Machine-learning estimates, not calculations

When orthorhombic Cu2GeTe3(101)/hexagonal Mo2GaC(0001) is calculated with ML-estimated r2SCAN+rVV10, the work of separation is 2.92 J/m². When tetragonal FeNi(101)/cubic Ti3InN(111) is calculated with ML-estimated r2SCAN+rVV10, the work of separation is 4 J/m². When W(111) [Im-3m]/hexagonal Ta5N6(0001) is calculated with ML-estimated r2SCAN+rVV10, the work of separation is 3.63 J/m². We ran ML-estimated r2SCAN+rVV10 on cubic Pt(111)/cubic AlAs(111)A (remark: this method failed a lab check: work of separation) and found that its work of separation is 2.41 J/m².